Machine-learning estimates, not calculations

Crystal, Symmetry, System, Functional, Remark, Result
3C-SiC, F-43m, In on Si's site next to Te on Si's site, estimated DFT-HSE06, -, binding energy (positive if they attract) (Fermi level at the conduction band's bottom) 0.77 eV
HfO₂, "Pca2₁, #29", (W_Hf–Si_Hf) defect complex, ML-predicted DFT-HSE06, -, binding energy (positive if they attract) (Fermi level at the conduction band's bottom) -0.93 eV
α-Al₂O₃, "R3̄c, #167", (Feᵢ–Cl_O) defect complex, estimated DFT-HSE06, shallow levels aren't counted, transition level above valence band (+2/+1) 4.4 eV
ZrSiO4, I41/amd, vacancy of Zr next to a vacancy of Zr, ML-DFT-HSE06, -, binding energy (positive if they attract) (Fermi level at the valence band's top) -0.31 eV
ZrN, Fm-3m, "Ca migration by the vacancy mechanism, rock-salt, on N's site, paired with a vacancy of N", surrogate DFT-r2SCAN, -, migration barrier 3.5 eV
MgO, Fm-3m, "P migration by the vacancy mechanism, rock-salt, on O's site, paired with a vacancy of O, charge +1", ML-predicted DFT-r2SCAN, -, migration barrier 2.95 eV
zinc-blende AsB, -, "N diffusing interstitially, neutral charge state", surrogate DFT-HSE06, -, migration barrier 1.57 eV
diamond-cubic C, -, "Zn diffusing interstitially, 2+ charge state", ML-estimated DFT-r2SCAN, -, migration barrier 1.24 eV
zinc-blende SeZn, -, "Ti diffusing interstitially, 2+ charge state", ML-predicted DFT-r2SCAN, -, migration barrier 1.19 eV
GaInO₄Zn, "P2/m, #10", "(Li_Zn–Ca_In) defect complex, alloy with ordered site occupancy", ML-estimated DFT-HSE06, shallow levels aren't counted, transition level above valence band (0/-1) 0.6 eV
ceria (CeO2), Fm-3m, interstitial Be next to interstitial F, ML-estimated DFT-HSE06, shallow levels aren't counted, transition level above valence band (+1/-1) 3.3 eV
molybdenite (MoS₂), "P6₃/mmc, #194", (Re_Mo–Hf_Mo) defect complex, ML-DFT-HSE06, shallow levels aren't counted, transition level above valence band (0/-1) 0.2 eV
HfO₄Zr, "Pc, #7", "(Oᵢ–B_Zr) defect complex, alloy with ordered site occupancy", estimated DFT-HSE06, shallow levels aren't counted, transition level above valence band (0/-1) 1.54 eV
Si-I, -, (Feᵢ–Coᵢ) defect complex, surrogate DFT-HSE06, -, binding energy (positive if they attract) (Co_i(0) + Fe_i(0) → Co_i–Fe_i(0)) 0.34 eV
2H-AlN, -, (Oᵢ–Te_N) defect complex, estimated DFT-HSE06, shallow levels aren't counted, transition level above valence band (+2/+1) 0.94 eV
Y2O3, Ia-3, "S migration by the interstitial mechanism, bixbyite, charge +2", ML-estimated DFT-HSE06, -, migration barrier 1.74 eV